Approximate values from a learned model for possibly hypothetical materials (not calculations):

1. InAs/Hg0.625Cd0.375Se heterojunction, strained to InP (001): ML-HSE06 + spin-orbit coupling (remark: this method failed a lab check) hole barrier from the first layer into the second 0.32 eV
2. AlAs/In0.125Al0.0625Ga0.8125As0.375P0.625 heterojunction, strained to GaAs (001): ML-HSE06 + spin-orbit coupling (remark: this method failed a lab check) hole barrier from the first layer into the second -0.32 eV
3. GaAs0.75P0.1875Sb0.0625/Ge heterojunction, strained to C0.25Ge0.75 (001): ML-HSE06 + spin-orbit coupling (remark: this method failed a lab check) hole barrier from the first layer into the second -0.51 eV
4. monolayer WS2 on ZrN(100): ML-r2SCAN+rVV10 with HSE06 band edges (remark: this method failed a lab check) electron barrier 0.20 eV